Machine-learning estimates, not calculations

4H-SiC in P63mc, substitutional Al on the Si sublattice next to Cl at a C site by estimated HSE06 (remark: shallow levels aren't counted) → position of the 0/-1 level above the VBM 2.94 eV
HfO2 in Pca21, 0 state of interstitial Fe, polar orthorhombic by ML-HSE06 → migration barrier 1.54 eV
m-ZrO2, vacancy of Zr next to interstitial Mn by ML-HSE06 → binding energy (positive if they attract) (Fermi level at the conduction band's bottom) 0.77 eV
α-quartz SiO2, Al on Si's site next to interstitial C by estimated HSE06 → binding energy (positive if they attract) (Fermi level at the valence band's top) 1.58 eV
2H-MoS2 in P63/mmc, As at a site normally held by Mo with an extra Mn atom between lattice sites as its nearest neighbour by ML-predicted HSE06 (remark: shallow levels aren't counted) → distance of the +1/0 level below the conduction band 0.18 eV
WS2, interstitial Be atoms, q = 0, bulk 2H by surrogate r2SCAN → kinetic barrier to long-range diffusion 0.84 eV
Hf0.5Zr0.5O2 in hafnia's polar orthorhombic form, with Hf and Zr in alternate (001) planes, vacancy left by a missing Zr atom and a vacant Zr site side by side by ML-predicted HSE06 (remark: shallow levels aren't counted) → 0/-1 thermodynamic level (from VBM) 1.54 eV
silicon, first-neighbour pair formed by substitutional In on the Si site and substitutional Mg on the Si site by ML-estimated HSE06 → fixed-charge binding energy (q = 0) 1.65 eV
hexagonal La2O3, F substituting for O with substitutional Li on the La site as its nearest neighbour by ML-predicted HSE06 → binding energy in the neutral charge state 4.07 eV
wurtzite AlN, nearest-neighbor pair of a carbon interstitial and iron at an aluminum site by ML-HSE06 → binding energy (positive if they attract) (Fe_Al(-1) + C_i(0) → Fe_Al–C_i(-1)) 1.32 eV
β-Ga2O3, 1NN complex of Zn on the Ga sublattice with an extra Cu atom between lattice sites by surrogate HSE06 → binding energy, neutral complex from neutral partners 3.97 eV
α-GaN, complex of a vacant gallium site and a copper atom at an interstitial site by ML-estimated HSE06 → binding energy (attraction positive) for v_Ga(-2) + Cu_i(+1) → v_Ga–Cu_i(-1) 3.94 eV